Surrogate-model predictions

- zinc oxide (10-10)/tellurium trioxide (01-12) interface: ML-estimated r2SCAN+rVV10 W<sub>sep</sub> 1.65 J/m²
- hafnium dihydride (112)/hafnium carbide (100) interface: ML-estimated r2SCAN+rVV10 W<sub>sep</sub> 2.95 J/m²
- film of palladium (111) on magnesium tungstate (010): ML-estimated r2SCAN+rVV10 (remark: this method failed a lab check: a work of adhesion's change between two substrates) W<sub>sep</sub> 0.89 J/m²
- tantalum hemicarbide (0001)/lanthanum oxytelluride (103) interface: ML-estimated r2SCAN+rVV10 (remark: this method failed a lab check: work of separation) W<sub>sep</sub> 1.74 J/m²
- barium stannate (100)/calcium fluoride (110) interface: ML-estimated r2SCAN+rVV10 W<sub>sep</sub> 0.99 J/m²
- Hf<sub>3</sub>Ge<sub>2</sub> (111)/copper germanide (001) interface: ML-estimated r2SCAN+rVV10 W<sub>sep</sub> 3.21 J/m²
- Pm-3m CuAu3(100) on I4/mmm MoSi2(110): ML-estimated r2SCAN+rVV10 W<sub>sep</sub> 3.15 J/m²
- tungsten diboride (0001)/indium monosulfide (101) interface: ML-estimated r2SCAN+rVV10 (remark: this method failed a lab check: work of separation) W<sub>sep</sub> 3.04 J/m²
- rhenium (0001)/AlInP<sub>2</sub> (112) [zincblende (110)] interface: ML-estimated r2SCAN+rVV10 (remark: this method failed a lab check: work of separation) W<sub>sep</sub> 2.93 J/m²
- tantalum monoboride (010)/vanadium nitride (100) interface: ML-estimated r2SCAN+rVV10 W<sub>sep</sub> 3.58 J/m²
- Ir<sub>2</sub>Si (010)/palladium diantimonide (110) interface: ML-estimated r2SCAN+rVV10 W<sub>sep</sub> 2.65 J/m²
- P63/mmc Re(10-11) on P-3m1 Ag2BaS2(0001): ML-estimated r2SCAN+rVV10 (remark: this method failed a lab check: work of separation) W<sub>sep</sub> 1.96 J/m²